| Formula | Functional | Remark | Electron barrier [eV] |
|---|---|---|---|
| Ge/amorphous Mg<sub>0.6</sub>In<sub>0.4</sub>O<sub>1.03</sub>N<sub>0.11</sub> interface | ML-r2SCAN with hybrid band edges | a learned potential made the glass; this method failed a lab check | 0.20 |
| GaN/amorphous Lu<sub>0.8</sub>Zr<sub>0.2</sub>O<sub>1.37</sub>N<sub>0.15</sub> interface | ML-r2SCAN with hybrid band edges | a learned potential made the glass; this method failed a lab check | 1.36 |
| 1L MoS<sub>2</sub>/amorphous Lu<sub>0.5</sub>Y<sub>0.5</sub>O<sub>1.29</sub>N<sub>0.14</sub> interface | ML-r2SCAN with hybrid band edges | a learned potential made the glass; this method failed a lab check | 3.09 |
| Si/amorphous Hf<sub>0.8</sub>Si<sub>0.2</sub>O<sub>1.22</sub>N<sub>0.52</sub> interface | ML-r2SCAN with hybrid band edges, after melting in r2SCAN | this method failed a lab check | 1.18 |
| 1L WS<sub>2</sub>/amorphous Ti<sub>0.5</sub>Y<sub>0.5</sub>O<sub>1.07</sub>N<sub>0.46</sub> interface | ML-r2SCAN with hybrid band edges | a learned potential made the glass; this method failed a lab check | 1.67 |
| 4H-SiC/amorphous Ho<sub>2</sub>Zn<sub>2</sub>O<sub>5</sub> interface | ML-r2SCAN with hybrid band edges | a learned potential made the glass; this method failed a lab check; 4f levels left out | -0.92 |
| Ge/amorphous NdO<sub>1.09</sub>N<sub>0.27</sub> interface | ML-r2SCAN with hybrid band edges, after melting in r2SCAN | this method failed a lab check; 4f levels left out | 1.69 |
| amorphous In0.6Al0.4O1.5 on Ge | ML-r2SCAN with hybrid band edges | a learned potential made the glass; this method failed a lab check | 0.07 |
| GaAs/amorphous Zr<sub>0.6</sub>Nd<sub>0.4</sub>O<sub>1.8</sub> interface | ML-r2SCAN with hybrid band edges, after melting in r2SCAN | this method failed a lab check; 4f levels left out | 1.78 |
| 4H-SiC/amorphous Mg<sub>0.8</sub>Al<sub>0.2</sub>O<sub>1.1</sub> interface | ML-r2SCAN with hybrid band edges | a learned potential made the glass; this method failed a lab check | 0.13 |
| GaN/amorphous La<sub>0.8</sub>Y<sub>0.2</sub>O<sub>1.5</sub> interface | ML-r2SCAN with hybrid band edges | a learned potential made the glass; this method failed a lab check | 1.65 |
| Si/amorphous Y<sub>0.6</sub>Al<sub>0.4</sub>O<sub>1.5</sub> interface | ML-r2SCAN with hybrid band edges | a learned potential made the glass; this method failed a lab check | 1.78 |
| InP/amorphous SiO<sub>1.45</sub>N<sub>0.36</sub> interface | ML-r2SCAN with hybrid band edges | a learned potential made the glass; this method failed a lab check | 4.09 |
| amorphous Zr0.8Ca0.2O1.8 on 4H-SiC | ML-r2SCAN with hybrid band edges | a learned potential made the glass; this method failed a lab check | 0.33 |
| amorphous Ta2O5 on Ga2AsSb | ML-r2SCAN with hybrid band edges | a learned potential made the glass; this method failed a lab check | 1.53 |
| SiGe<sub>3</sub>/amorphous Mg<sub>2</sub>Sc<sub>2</sub>O<sub>5</sub> interface | ML-r2SCAN with hybrid band edges | a learned potential made the glass; this method failed a lab check | 2.41 |
| 1L WSe<sub>2</sub>/amorphous Al<sub>0.7</sub>Zr<sub>0.3</sub>ON<sub>0.43</sub> interface | ML-r2SCAN with hybrid band edges | a learned potential made the glass; this method failed a lab check | 1.11 |
| amorphous Be0.6Zr0.4O1.4 on monolayer WS2 | ML-r2SCAN with hybrid band edges | a learned potential made the glass; this method failed a lab check | 2.18 |
| GaN/amorphous B<sub>0.6</sub>Ge<sub>0.4</sub>O<sub>1.7</sub> interface | ML-r2SCAN with hybrid band edges | a learned potential made the glass; this method failed a lab check | 2.73 |
| amorphous Sc0.5Ti0.5O1.5N0.17 on monolayer MoS2 | ML-r2SCAN with hybrid band edges | a learned potential made the glass; this method failed a lab check | 1.24 |
| 4H-SiC/amorphous Tb<sub>0.9</sub>P<sub>0.1</sub>O<sub>1.6</sub> interface | ML-r2SCAN with hybrid band edges | a learned potential made the glass; this method failed a lab check; 4f levels left out | 0.34 |
| InAs/amorphous Dy<sub>0.8</sub>Al<sub>0.2</sub>O<sub>1.5</sub> interface | ML-r2SCAN with hybrid band edges | a learned potential made the glass; this method failed a lab check; 4f levels left out | 3.25 |
| amorphous Zn0.9Ge0.1O1.1 on GaN | ML-r2SCAN with hybrid band edges | a learned potential made the glass; this method failed a lab check | -0.42 |
| Si<sub>3</sub>Ge/amorphous Ba<sub>0.8</sub>Al<sub>0.2</sub>O<sub>1.1</sub> interface | ML-r2SCAN with hybrid band edges | a learned potential made the glass; this method failed a lab check | 1.39 |